Within ML-r2SCAN, VSi6C6HO2 (P3m1) is found to have an energy of formation of -0.78 eV per atom.